Estimates for ideal, clean interfaces

1. Dy(0001)/LuPO4(100): ML-r²SCAN+rVV10 (remark: this method failed a lab check: work of separation) work of separation per unit area 1.3 J m-2